formula, symmetry, system, theory, E_f [eV]
Nb2YK3O8, P21/m, "neutral Vac_O defect, O-rich chemical potentials", ML-r2SCAN meta-GGA, 5.89
Tl2Ir2O7, Fd-3m, "neutral O vacancy, O-rich", ML-r2SCAN meta-GGA, 1.29